Estimates, from a fitted model

Columns: ML-estimated highest optical phonon frequency [THz]; ML-estimated modulus of rigidity [GPa]; ML-estimated polycrystalline bulk modulus [GPa]
TiFeBi₀.₈₆Sm₀.₁₄PbO₆ 21, 47, 97
Rb₃YbV₅BO₁₇ 36, 25, 50
Ba₂MgCrO₆ 23, 62, 115
K₀.₂₄Na₀.₇₆NbO₃ 26, 61, 131
CaAlGeH 36, 34, 49.5
Ca₂FeSbO₆ 22, 90, 171
Ba2SiNiB4O11 43, 45, 84
EuTiS3Br 12, 19, 39.1
Y₂CdSi₂ 10, 60, 85
Tb3Ta10Bi3Se4S12 11, 44, 94
Ba₂SrMoO₆ 24, 40, 106
SmTaGe 6.5, 50, 102
Ca₂Ag₃Ru₂F₁₅ 17, 20, 54
Ir₀.₆Si₀.₄O₂ 28, 90, 245
SrNb₂Sb₂ 7.2, 33, 69
Ga₃BiB₄O₁₂ 40, 61, 156